Surrogate-model predictions

surrogate r2SCAN+rVV10 run on orthorhombic Nb₂B₃(010) on top of cubic TaC(100) finished: ideal work of separation = 5.13 J/m²
surrogate r2SCAN+rVV10 run on tetragonal CoPt(100) on top of B2 NdZn(110) finished: ideal work of separation = 3.97 J/m²
surrogate r2SCAN+rVV10 run on Sr-terminated SrMoO₃(001) with an Al₃Sc(111) overlayer (remark: this method has passed no lab check, and failed one on pairs that react) finished: ideal work of separation = 1.04 J/m²
surrogate r2SCAN+rVV10 run on TaN(10-10) (P-62m) on top of hexagonal Pt₂B(10-10) finished: ideal work of separation = 4.29 J/m²
surrogate r2SCAN+rVV10 run on orthorhombic Ag₂GeO₃(001) on top of rhombohedral MgCO₃(10-14) finished: ideal work of separation = 0.98 J/m²
surrogate r2SCAN+rVV10 run on hexagonal Re(10-11) on top of orthorhombic Ca₂SiO₄(100) (remark: this method failed a lab check: work of separation) finished: ideal work of separation = 1.24 J/m²
surrogate r2SCAN+rVV10 run on I-4 ZnGa2Te4(100) on Fd-3m ZnGa2O4(100) finished: ideal work of separation = 1.13 J/m²
surrogate r2SCAN+rVV10 run on rhombohedral RbHoO₂(10-14) on top of layered hexagonal MgMoN₂(10-10) finished: ideal work of separation = 1 J/m²
surrogate r2SCAN+rVV10 run on Imma BaAg2(011) on I-42m Cu2ZnSiTe4(110) (remark: this method failed a lab check: work of separation) finished: ideal work of separation = 0.98 J/m²
surrogate r2SCAN+rVV10 run on cubic Fe(110) on top of trigonal SiO₂(10-11) (remark: this method failed a lab check: work of separation) finished: ideal work of separation = 2.6 J/m²
surrogate r2SCAN+rVV10 run on trigonal CaCd₂Sb₂(01-11) on top of rhombohedral NiBr₂(0001) finished: ideal work of separation = 0.17 J/m²
surrogate r2SCAN+rVV10 run on P4/mmm MnIr(112) on P63/mmc Zn(10-10) finished: ideal work of separation = 3.24 J/m²
surrogate r2SCAN+rVV10 run on B2 HoHg(100) on top of orthorhombic Ni₂Si(100) finished: ideal work of separation = 3.99 J/m²
surrogate r2SCAN+rVV10 run on Pt3Sn(111) on SrF2(111) (fluorite structure) (remark: this method failed a lab check: a work of adhesion's change between two substrates) finished: ideal work of separation = 0.46 J/m²
surrogate r2SCAN+rVV10 run on tetragonal BaCu₂O₂(001) on top of tetragonal BaHfN₂(001) finished: ideal work of separation = 1.88 J/m²
surrogate r2SCAN+rVV10 run on Fd-3m HfMo2(111) on R-3m NaScO2(0001) (remark: this method failed a lab check: work of separation) finished: ideal work of separation = 1.62 J/m²
surrogate r2SCAN+rVV10 run on orthorhombic SrSn(001) on top of cubic ZrRu(110) finished: ideal work of separation = 2.09 J/m²
surrogate r2SCAN+rVV10 run on 3C-Ag(100) on top of tetragonal W₂B(101) finished: ideal work of separation = 2.92 J/m²
surrogate r2SCAN+rVV10 run on cubic LaSe(100) on top of NaCl-type NaI(100) (remark: this method failed a lab check: work of separation) finished: ideal work of separation = 0.78 J/m²
surrogate r2SCAN+rVV10 run on P63/mmc Pt2B(0001) on R-3m PtCoO2(0001) finished: ideal work of separation = 4.8 J/m²
surrogate r2SCAN+rVV10 run on anti-ThCr2Si2-type Gd₂BiO₂(101) on top of scheelite-type CaZnF₄(001) (remark: this method failed a lab check: work of separation) finished: ideal work of separation = 1.34 J/m²
surrogate r2SCAN+rVV10 run on cubic AgCl(110) on top of cubic ScNiBi(110) finished: ideal work of separation = 1.46 J/m²
surrogate r2SCAN+rVV10 run on L12 ThRh₃(111) on top of bct In(101) finished: ideal work of separation = 2.84 J/m²
surrogate r2SCAN+rVV10 run on Co-terminated CoSi(111) with an Ag(001) overlayer (remark: this method has passed no lab check, and failed one on pairs that react) finished: ideal work of separation = 2.16 J/m²